Calculated results with some random noise added

Task: estimate the approximate r2SCAN result for migration of the Mn interstitial in strontium titanate in No. 140 (tetragonal, triply positive, unpaired electrons: 4).
Answer: migration barrier (in all three dimensions) 1.5 eV

Q: What does approximate HSE06 give for the (V_P–Si_In) defect complex in zinc blende indium phosphide in No. 216?
A: The transition level above valence band (+3/+2) is -0.46 eV.

Task: estimate the approximate HSE06 result for the (Nb_Zr–F_O) defect complex in monoclinic zirconia in No. 14.
Answer: transition level above valence band (+1/0) 4.38 eV

Task: estimate the approximate HSE06 result for the (B_Mg–B_Mg) defect complex in magnesium oxide in No. 225.
Answer: transition level above valence band (+2/0) 3.68 eV

Task: estimate the approximate HSE06 result for the (N_i–Ti_Hf) defect complex in monoclinic hafnium oxide in No. 14 (remark: Ti_Hf–N_i(+5) may not be converged; Ti_Hf–N_i can rearrange into a lower defect).
Answer: transition level below conduction band (+5/+3) 5.5 eV

Task: estimate the approximate HSE06 result for the (V_In–Sn_In) defect complex in bixbyite indium oxide.
Answer: binding energy (positive if they attract) (Sn_In(+1) + v_In(-3) → Sn_In–v_In(-2)) 0.86 eV

Q: What does approximate HSE06 give for Cl on S's site next to Ti on Mo's site in 2H-MoS2 in P63/mmc?
A: The transition level below conduction band (0/-1) is 1.24 eV.

Q: What does approximate HSE06 give for the (H_i–B_C) defect complex in 3C-silicon carbide in No. 216?
A: The transition level above valence band (+1/0) is -0.14 eV.